| Crystal | Symmetry | System | Functional | Remark | Result |
|---|---|---|---|---|---|
| rhombohedral AuPd2Ba4 | R-3m, #166 | - | ML-r2SCAN | - | plasma frequency 2.76 eV |
| film of tetragonal SnO(001) on trigonal ZrSe2(0001) | - | - | ML-r²SCAN+rVV10 | this method failed a lab check | work of separation 0.30 J/m² |
| orthorhombic MoMgY2O6 | Pmmn, #59 | - | ML-r2SCAN | - | estimated band gap 0.52 eV |
| cubic Ta12Te5 | Fd-3m, #227 | neutral Te monovacancy, Te-rich | ML-r2SCAN | - | defect formation energy 2.47 eV |
| amorphous Y59Mo26Ti15 oxide | - | - | ML-r²SCAN with HSE06's shift | a learned potential made the glass; this method failed a lab check | estimated Tauc gap 4.09 eV |
| hexagonal SrCuAs(10-10)/tetragonal Cu2CdSnS4(001) heterointerface | - | - | ML-r²SCAN+rVV10 with HSE06 band edges | - | valence offset (film less substrate) 1.11 eV |
| monoclinic MoTaCa2O6 | P21/m, #11 | - | ML-r²SCAN+U | - | mean electron mass 1.37 electron masses |
| amorphous Si57Hf32Al11 oxynitride with 48% N | - | - | ML-r²SCAN with HSE06's shift | a learned potential made the glass; this method failed a lab check | estimated Tauc gap 4.10 eV |
| Zr contact to GaAs(001) | - | - | ML-r2SCAN | - | interface energy -1.73 J/m² |
| Pt(111)–Si-ended 312 MAX-structured Ti3SiC2(0001) interface | - | - | ML-r²SCAN+rVV10 | this method failed a lab check | work of separation 4.63 J/m² |
| tetragonal Ga4CoCr2 (2 1 3) | I4/mmm, #139 | - | ML-RPBE | - | adsorption energy of N by RPBE -0.13 eV |
| Fm-3m Mg2Ge(111) on Cmc21 HfGeTe4(010) | - | - | ML-r²SCAN+rVV10 | this method failed a lab check | work of separation 0.48 J/m² |
| amorphous indium tin zinc oxide (Sn/(In+Sn+Zn) = 0.13, Zn/(In+Sn+Zn) = 0.11) | - | - | ML-r²SCAN+rVV10 | a learned potential made the glass | Young's modulus 110 GPa |
| film of C15 YPt2(111) on hexagonal MoSe2(0001) | - | - | ML-r²SCAN+rVV10 | this method failed a lab check | work of separation 1.27 J/m² |
| rhombohedral CuGa2O | R-3m, #166 | - | ML-PBEsol | - | shear modulus 43.2 GPa |
| Rb2GaAcO4 | P2/m | - | ML-HSE06 | - | estimated band gap 3.54 eV |
| CuGa5Se8 | C2 | - | ML-r²SCAN+rVV10 | - | hole mass 0.94 m_e |
| a-SiO2/(Ti,Ga)O_x/a-HfO2 (Ti:Ga = 50:50 in the interlayer) | - | - | ML-r2SCAN | a learned potential made the glass; this method failed a lab check; the HfO2 is largely crystalline | threshold shift 0.046 V |
| non-crystalline Si23.4Sc10.1Mg5.5O48.2N12.8 | - | - | ML-r2SCAN | a learned potential made the glass | formation energy -2.68 eV/atom |
| amorphous Hf64Ta28Si8 oxide | - | - | ML-r2SCAN | a learned potential made the glass | static dielectric constant 17.1 |
| cubic Y2SiAl (2 1 1) | Fm-3m, #225 | - | ML-r2SCAN | - | surface energy 1.05 J/m² |
| monoclinic In3Zn2HgLi3S9 | Cm, #8 | - | ML-r2SCAN | - | electronic permittivity by r2SCAN 5.26 |
| triclinic N12H16B2YO6 | P-1, #2 | - | ML-r²SCAN+rVV10 | - | mean electron mass 16.7 electron masses |
| VAu2 on GaN(0001) | - | - | ML-r²SCAN with HSE06 band edges | this method failed a lab check | electron barrier 0.84 eV |